Calculated results with some random noise added

Task: estimate the approximate HSE06 result for a complex of a chlorine substitutional on sulfur and a vacant molybdenum site in 2H-molybdenum(IV) sulfide [#194] (remark: Cl_S–v_Mo(-3) may not be converged; v_Mo(-3) may not be converged).
Answer: binding energy (positive if they attract) (Cl_S(0) + v_Mo(-3) → Cl_S–v_Mo(-3)) 2.4 eV